Rough figures, taken from calculations and perturbed at random

compound & symmetry & case & method & remark & result \\
\hline
fluorite CaF2 & - & (La_Ca–La_Ca) defect complex & approximate HSE06 & the host may rearrange around La_Ca–La_Ca(-1); the host may rearrange around La_Ca(-1) & binding energy (positive if they attract) (La_Ca(-1) + La_Ca(0) → La_Ca–La_Ca(-1)) 1.36 eV \\
wurtzite AlN & P63mc & B on Al's site next to S on N's site & approximate HSE06 & - & binding energy (positive if they attract) (B_Al(0) + S_N(0) + e⁻ → B_Al–S_N(-1)) 2.38 eV \\
cubic Y2O3 & Ia-3 & Si on Y's site next to Zr on Y's site & approximate HSE06 & - & binding energy (positive if they attract) (Si_Y(-1) + Zr_Y(0) → Si_Y–Zr_Y(-1)) 0.7 eV \\
2H-WS2 & P63/mmc & (C_S–C_S) defect complex & approximate HSE06 & - & binding energy (positive if they attract) (C_S(-1) + C_S(0) → C_S–C_S(-1)) 0.45 eV \\